| formula | symmetry | case | functional | remark | result |
|---|---|---|---|---|---|
| C<sub>6</sub>H<sub>14</sub>N<sub>8</sub>NiO<sub>2</sub> | P2<sub>1</sub>/c | - | ML-r2SCAN+rVV10 | - | predicted band gap 2.28 eV |
| LiCoSiO<sub>4</sub> | Imma | - | ML-r2SCAN+U | - | electronic permittivity 4.25 |
| SrTiO<sub>3</sub>(100)/hexagonal BN(0001) junction | - | - | ML-r2SCAN+rVV10 | this method failed a lab check | work of separation 0.46 J/m² |
| a-Al<sub>15</sub>Si<sub>11.8</sub>Sr<sub>11.8</sub>Ti<sub>2</sub>O<sub>54.7</sub>N<sub>4.8</sub> | - | - | ML-r²SCAN | a learned potential made the glass | predicted gap with tail states 3.30 eV |
| Cu2ZnSiS4 | Pmn21 | Al on Zn's site, in the growth that favours it most | ML-r2SCAN with HSE06 band edges | further charges may be stable | formation energy with Fermi level in mid gap 1.00 eV |
| c-BN(001)–IrSn<sub>2</sub> interface | - | - | ML-r2SCAN with HSE06 band edges | this method failed a lab check | electron barrier 3.40 eV |
| SCaY<sub>2</sub>Ga<sub>2</sub> | P-3m1 | - | ML-r²SCAN | - | predicted band gap 0.00 eV |
| Y<sub>3</sub>B<sub>6</sub>C<sub>2</sub>O<sub>4</sub> | Pbam | - | ML-r²SCAN | - | resistivity at 300 K 31.0 μΩ cm |
| LaFeCoGe2(001) slab | I-4m2, no. 119 | - | ML-r²SCAN | - | surface energy 1.28 J/m² |
| Mg-Zr-Pd compound MgZr<sub>2</sub>Pd<sub>3</sub> | P-3m1 | - | ML-r²SCAN | - | mean linear thermal expansion at 300 K 12.5 ppm/K |
| Cu2CdSiS4 | Pmn21 | Cd on Cu's site | ML-r2SCAN with HSE06 band edges | further charges may be stable | transition level above valence band (+1/0) 2.24 eV |
| Sr<sub>2</sub>ZnO<sub>3</sub> (strontium zinc oxide) | Pnma | substitutional Ho impurity at the Sr site, under the most favorable growth conditions for the defect | ML-r2SCAN with HSE06 band edges | further charges may be stable | formation energy with Fermi level in mid gap -0.09 eV |
| yttrium scandate | Pnma | substitutional Fe impurity at the Sc site, under the most favorable growth conditions for the defect | ML-r2SCAN with HSE06 band edges | further charges may be stable | formation energy with Fermi level in mid gap 0.33 eV |
| P<sub>16</sub>H<sub>22</sub>Cl<sub>2</sub>N<sub>2</sub> | P-1 | - | ML-r2SCAN+rVV10 | - | energy of formation -0.18 eV per atom |
| ZrW2 on Ga2AsSb(110) | - | - | ML-r²SCAN | - | interface energy 0.34 J/m² |
| amorphous CaSiO3 on 4H-SiC | - | - | ML-r2SCAN with hybrid band edges | a learned potential made the glass; this method failed a lab check | electron barrier 1.48 eV |